Calculated results with some random noise added

crystal, space group, system, functional, remark, result
rhodium, -, Rh-vacancy-assisted migration of Rh-site Cu, approximate r²SCAN, -, migration barrier in all three dimensions 1.76 eV
SiC, P63mc, "P migration by the vacancy mechanism, 4H, on Si's site, paired with a vacancy of Si, charge -2, unpaired electrons: 1", approximate r²SCAN, -, 2D migration barrier in the (0 0 1) plane 3.46 eV
aluminum arsenide, -, "Al-vacancy-assisted migration of Al-site Ge, 2- charge state", approximate HSE06, -, migration barrier in all three dimensions 1.89 eV
ordered crystalline IGZO, P2/m, "Mn interstitial migration, 3+ charge state, unpaired electrons: 4", approximate r²SCAN, "In r2SCAN a form with the displaced host atom further from the guest, or the host further rearranged, lies up to 0.1 eV below the lowest compact form", migration energy barrier along the [0 1 0] direction 1.04 eV
gallium arsenide, -, "Ga-vacancy-assisted migration of Ga-site Si, 2- charge state", approximate HSE06, -, migration barrier in all three dimensions 2.62 eV
cuprite cuprous oxide, Pn3̄m, "He interstitial migration, neutral charge state", approximate HSE06, -, migration barrier in all three dimensions 0.56 eV
TaC, Fm-3m, "Mg migration by the vacancy mechanism, rock-salt, on Ta's site, paired with a vacancy of Ta", approximate r²SCAN, "The lowest form has the vacancy as far from the guest as the definition allows, so they may repel, and be kept together only by the definition", migration barrier in all three dimensions 5.91 eV
bixbyite yttrium oxide, Ia3̄, "As interstitial migration, 3+ charge state", approximate HSE06, -, migration barrier in all three dimensions 2.17 eV
zinc telluride, -, "Al interstitial migration, 1+ charge state", approximate HSE06, -, migration barrier in all three dimensions 1.23 eV
titanium nitride, -, He interstitial migration, approximate r²SCAN, -, migration barrier in all three dimensions 1.08 eV
rocksalt titanium carbide, Fm3̄m, Ti-vacancy-assisted migration of Ti-site Ni, approximate r²SCAN, "The search reached its limit of time before it had tried every likely hop, so a lower path is likelier than usual; The C atoms round a vacancy of Ti can bond to each other in many ways, of which a search meets only some", migration barrier in all three dimensions 5.43 eV
anatase titanium dioxide, I4₁/amd, "N interstitial migration, 1- charge state", approximate HSE06, -, 2D migration barrier in the (0 0 1) plane 2.17 eV
gallium phosphide, -, "Ga-vacancy-assisted migration of Ga-site Mg, 4- charge state", approximate HSE06, "The guest and the vacancy have formal charges of one sign, so they may repel, and be kept together only by the definition; In r2SCAN a form with the empty site further from the guest, or the host further rearranged, lies up to 0.3 eV below the lowest compact form; The r2SCAN search in 216 sites also met a path whose top is at only about 1.8 eV", migration barrier in all three dimensions 2.05 eV
copper, -, F interstitial migration, approximate r²SCAN, -, migration barrier in all three dimensions 0.01 eV
polar orthorhombic hafnium oxide, Pca2₁, "O-vacancy-assisted migration of O-site C, neutral charge state", approximate r²SCAN, -, migration energy barrier along the [0 0 1] direction 1.45 eV
β-silicon nitride, P6₃/m, "As interstitial migration, 1+ charge state", approximate r²SCAN, -, migration energy barrier along the [0 0 1] direction 0.1 eV
bulk 2H-tungsten disulfide, P6₃/mmc, "Ge interstitial migration, 2+ charge state", approximate HSE06, "r2SCAN's barrier changed by -0.18 eV from the smaller supercell to the larger, so it may not be converged in the cell's size", 2D migration barrier in the (0 0 1) plane 1.31 eV
C54 titanium disilicide, Fddd, Ti-vacancy-assisted migration of Ti-site Au, approximate r²SCAN, -, migration energy barrier along the [0 1 1] direction 4.33 eV
β-gallium oxide, C2/m, "O-vacancy-assisted migration of O-site N, 1- charge state", approximate HSE06, -, migration energy barrier along the [0 1 0] direction 4.42 eV
θ-alumina, C2/m, "Li interstitial migration, 1+ charge state", approximate r²SCAN, -, migration energy barrier along the [0 1 0] direction 0.08 eV
garnet YAG, Ia3̄d, "P interstitial migration, 1- charge state", approximate r²SCAN, "In r2SCAN a form with the displaced host atom further from the guest, or the host further rearranged, lies up to 0.3 eV below the lowest compact form", migration barrier in all three dimensions 0.6 eV
rhombohedral lanthanum aluminate, R3̄c, "As interstitial migration, 1- charge state", approximate HSE06, "r2SCAN's barrier changed by -0.35 eV from the smaller supercell to the larger, so it may not be converged in the cell's size", migration barrier in all three dimensions 0.9 eV
ordered ferroelectric Hf₀.₅Zr₀.₅O₂, Pc, "Sb interstitial migration, 5+ charge state", approximate HSE06, "The r2SCAN search in the smaller supercell gave a path whose top lies 0.3 eV above this path's highest saddle in that same cell; In r2SCAN the search met a form with two or more host atoms on other elements' sites, 2.4 eV under the path's top", 2D migration barrier in the (0 1 0) plane 2.96 eV
magnesium oxide, -, "Pd interstitial migration, 2+ charge state", approximate r²SCAN, -, migration barrier in all three dimensions 0.69 eV
AlN, P63mc, "Ru migration by the interstitial mechanism, wurtzite, charge +2", approximate HSE06, -, 2D migration barrier in the (0 0 1) plane 3.23 eV
bulk 2H-tungsten diselenide, P6₃/mmc, "He interstitial migration, neutral charge state", approximate HSE06, -, 2D migration barrier in the (0 0 1) plane 1.16 eV
BN, F-43m, "Au migration by the interstitial mechanism, zinc-blende, charge -1", approximate r²SCAN, -, migration barrier in all three dimensions 5.5 eV
zinc oxide, -, "vanadium interstitial migration, 3+ charge state, unpaired electrons: 2", approximate HSE06, "In r2SCAN a form with the displaced host atom further from the guest, or the host further rearranged, lies up to 0.3 eV below the lowest compact form", migration barrier in all three dimensions 1.02 eV
HfSiO4, I41/amd, "C migration by the interstitial mechanism, zircon-type, charge -2", approximate r²SCAN, -, migration energy barrier along the [1 0 0] direction 1.58 eV
zircon-type ZrSiO₄, I4₁/amd, "W interstitial migration, 6+ charge state", approximate HSE06, -, migration energy barrier along the [0 0 1] direction 1.5 eV
ZnSe, F-43m, "In migration by the vacancy mechanism, zinc-blende, on Zn's site, paired with a vacancy of Zn, charge -1", approximate r²SCAN, -, migration barrier in all three dimensions 1.4 eV
germanium, -, "N interstitial migration, 1- charge state", approximate HSE06, "At the lowest form or the saddle a carrier is only weakly bound, and spreads over much of the supercell", migration barrier in all three dimensions 0.57 eV